These calculated values have been blurred a little, so none is exact

When antisite C on the Si sublattice paired with a Sc dopant on a Si site (CSi–ScSi) in 4H-silicon carbide is calculated with approximate hybrid DFT (HSE06), the (+1/0) CTL above the VBM is 0.54 eV.
We ran approximate hybrid DFT (HSE06) on a Sn dopant on a Si site paired with the H interstitial (Sn_Si–H_i) in alpha-quartz silica and found that its (+1/0) CTL above the VBM is 4.08 eV.